Estimates from a network trained on simulations for real and hypothetical materials (not first-principles results).

Sr3Ga3SbSi2O14 in P-1 by ML-DFT-r2SCAN (remark: without LO-TO splitting) -> highest zone-center phonon frequency 991 cm⁻¹